{"formula": "amorphous Si81Zr11Al8 oxide", "xc": "ML-DFT-r2SCAN", "remark": "a learned potential made the glass", "static dielectric constant ε_0": 4.8}
{"formula": "melt-quenched amorphous Si₀.₅₁Y₀.₃₈B₀.₁₁O₁.₇₅₅", "xc": "ML-DFT-r2SCAN", "remark": "a learned potential made the glass", "static dielectric constant ε_0": 9}
{"formula": "melt-quenched amorphous Hf₀.₄₉Si₀.₁₉Zr₀.₁₈Nb₀.₁₄O₂.₀₇", "xc": "ML-DFT-r2SCAN", "remark": "a learned potential made the glass", "static dielectric constant ε_0": 16}
{"formula": "melt-quenched amorphous Bi₀.₂Sn₀.₁₃S₀.₆₇", "xc": "ML-DFT-r2SCAN", "remark": "a learned potential made the glass", "static dielectric constant ε_0": 17}
{"formula": "amorphous Na30La27Sn25Ga18 oxide", "xc": "ML-DFT-r2SCAN", "remark": "a learned potential made the glass", "static dielectric constant ε_0": 15}
{"formula": "melt-quenched amorphous Zn₀.₅₈Ga₀.₃₅W₀.₀₇O₁.₃₁₅", "xc": "ML-DFT-r2SCAN", "remark": "a learned potential made the glass", "static dielectric constant ε_0": 13}
{"formula": "melt-quenched amorphous Mo₀.₅₂P₀.₂₃N₀.₂₅ (mass density 2.341 g cm⁻³)", "xc": "ML-DFT-r2SCAN", "remark": "a learned potential made the glass", "static dielectric constant ε_0": 17}
{"formula": "melt-quenched amorphous silicon zirconium oxynitride (Zr/(Si+Zr) = 0.34, N/(N+O) = 0.85)", "xc": "ML-DFT-r2SCAN", "remark": "a learned potential made the glass", "static dielectric constant ε_0": 15}
{"formula": "melt-quenched amorphous Ge₀.₅P₀.₁₈Se₀.₃₂", "xc": "ML-DFT-r2SCAN", "remark": "a learned potential made the glass", "static dielectric constant ε_0": 21}
{"formula": "melt-quenched amorphous silicon zinc oxynitride (Zn/(Si+Zn) = 0.06, N/(N+O) = 0.8)", "xc": "ML-DFT-r2SCAN", "remark": "a learned potential made the glass", "static dielectric constant ε_0": 8}
{"formula": "melt-quenched amorphous aluminum germanium oxynitride (Ge/(Al+Ge) = 0.26, N/(N+O) = 0.5)", "xc": "ML-DFT-r2SCAN", "remark": "a learned potential made the glass", "static dielectric constant ε_0": 10}
{"formula": "melt-quenched amorphous Zr₀.₈₂Mg₀.₁₈O₁.₈₂", "xc": "ML-DFT-r2SCAN", "remark": "a learned potential made the glass", "static dielectric constant ε_0": 22}